Machine-learning estimates, not calculations

| compound | functional | remark | work of separation [J/m²] |
|---|---|---|---|
| P63mc CuI(10-10) on P21/m V2O5(001) | surrogate r2SCAN+rVV10 | - | 0.35 |
| Sr3SiO(010)/tantalum pentoxide (111) | surrogate r2SCAN+rVV10 | - | 2.13 |
| I4/mmm WSi2(001) on P63/mcm Sc5Ge3(10-10) | surrogate r2SCAN+rVV10 | - | 3.52 |
| calcium(111) in contact with baddeleyite-structured hafnium oxide (001) | surrogate r2SCAN+rVV10 | this method failed a lab check: a work of adhesion's change between two substrates | 1.75 |
| HfW2(111)/nickel diantimonide (101) | surrogate r2SCAN+rVV10 | - | 3.18 |
| copper germanide (001)/silver(110) | surrogate r2SCAN+rVV10 | - | 2.31 |
| platinum(100)/Pt2B(0001) | surrogate r2SCAN+rVV10 | - | 3.94 |
| VTc(100)/silver aluminum selenide (101) | surrogate r2SCAN+rVV10 | this method failed a lab check: work of separation | 2.5 |
| Fm-3m Pd(110) on R-3m KNdS2(10-11) | surrogate r2SCAN+rVV10 | this method failed a lab check: work of separation | 1.45 |
| I41/amd Mo2N(100) on Imma BaAg2(011) | surrogate r2SCAN+rVV10 | - | 1.65 |
| Al(001) on TiSi-ended Ti5Si3(0001) (Mn5Si3 structure) | surrogate r2SCAN+rVV10 | this method has passed no lab check, and failed one on pairs that react | 2.42 |
| YZn(100)/lead chlorofluoride (001) | surrogate r2SCAN+rVV10 | this method failed a lab check: work of separation | 1.5 |